Machine-learning estimates, not calculations

Compound & System & Method & Remark & Result \\
\hline
4H-SiC & interstitially diffusing Hf in charge state +1 & ML-estimated r2SCAN & - & hopping barrier for long-range diffusion 2.14 eV \\
cuprite Cu2O & 1NN complex of the N interstitial with an interstitial Cl atom & ML-estimated HSE06 & shallow levels aren't counted & energy of the 0/-1 transition above the valence band top 1.72 eV \\